Rough figures, taken from calculations and perturbed at random.

In the approximate HSE06 description of diffusion of the C_O-Va_O complex in rutile titanium dioxide (neutral) (remark: The test that the top is a first-order saddle didn't settle), the migration barrier (in all three dimensions) is about 1.45 eV.
For Sc incorporated on Al or Ga sites at the AlN/GaN(0001) heterojunction interface (2.85×10¹⁴ per cm²), the approximate r²SCAN segregation energy (from the interior of GaN) is 0.0 eV.
The short answer is that the approximate r²SCAN energy relative to the main interface site (as an interstitial, in the interface) for Cl as an interstitial at the interface of Si0.5Ge0.5 on Ge(001) (1.55×10¹⁴ per cm²) (remark: the alloy is an ordered stand-in) is 0.02 eV.
For S in place of As at the interface of In0.25Ga0.75As on GaAs(001) (1.56×10¹⁴ per cm²), the approximate r²SCAN segregation energy (from the interior of In0.25Ga0.75As) is about 0.09 eV.
Our approximate r²SCAN estimate of the segregation energy per defect for a Σ = 11 (113) CSL boundary in copper with O inserted in void 1 and C in place of the loosely packed Cu atom is -1.09 eV.
The hole barrier from the first layer into the second for the junction between K0.5Ag0.5Nb0.5Sb0.5O3 and potassium niobate, (001) orientation, at the in-plane lattice constant of KNbO3, according to approximate dielectric-dependent hybrid + spin-orbit coupling, is -0.39 eV.
The approximate HSE06 binding energy (positive if they attract) (between neutral defects) for the Hf-Hf pair (Hf_Al–Hf_Al) in theta-aluminum oxide (C2/m, #12) is 1.40 eV.
Approximate PBE0 | P on Si's site next to Ti on Hf's site in HfSiO4 (I41/amd) | transition level above valence band (-1/-2) | 6.50 eV
Property: binding energy (positive if they attract) (Fermi level at mid-gap); system: the Na-In pair (Na_Sn–In_Sn) in α-tin monoxide (P4/nmm, #129); approximate HSE06 value: -0.3 eV.
Note on a-ZrO2 covered by largely disordered Ir3Pb (remark: a learned potential made the glass): unrelaxed work of separation with approximate r²SCAN is about 1.2 J/m².
The approximate r²SCAN (VASP, relaxed) shift of the electron barrier for Sb for Si in plane 2 (site 1, with 2 Ge and 2 Si as neighbours) at a contact of amorphous Ti0.50(Si,Ge)0.50 on Si0.5Ge0.5, wide sample 7 is about -0.03 eV.
The short answer is that the approximate r²SCAN segregation energy at the deepest site for W with Cu in solid solution (450 K) is about -1.43 eV.
For the Ga-C pair (Ga_Si–C_O) in alpha-quartz silica (P3221, #154) (remark: C_O–Ga_Si(+1) has rearranged away from the named sites; C_O–Ga_Si can rearrange into a lower defect), the approximate HSE06 binding energy (positive if they attract) (Fermi level at mid-gap) is about 0.66 eV.
For Cmcm TiSi2(010) on Pnma SrRuO3(010), the work of separation expected from approximate r²SCAN+rVV10 is about 4.25 J/m².
We consider Ti with O in solid solution (700 K), for which the approximate r²SCAN segregation energy at the deepest site is about 0.11 eV.
Going by approximate r²SCAN, the lowest energy found relative to the nearest pair (charge 0, 4.56 Å apart) for the Al-Ag pair (Al_Zn–Ag_Zn) in wurtzite zinc oxide (P63mc, #186) should be 0.10 eV.
In approximate r²SCAN, the segregation energy per defect associated with the Rh Σ5(210) grain boundary with P at interstitial site 1 is -2.24 eV.
The value we adopt for the approximate HSE06 metastable transition level below conduction band (+1/0) of the Sr-Nb pair (Sr_Zr–Nb_Zr) in monoclinic zirconium dioxide (P21/c, #14) (remark: the host may rearrange around Nb_Zr–Sr_Zr(+1)) is about 3.48 eV.
